monoclinic CaPdY₃ (Cm)
functional: ML-r²SCAN
plasma frequency: 1.5 eV